Formula; Space group; Case; Functional; Surface formation energy [J m⁻²]
Sc2YNdO6; No. 6; (210) slab; ML-r2SCAN; 1.4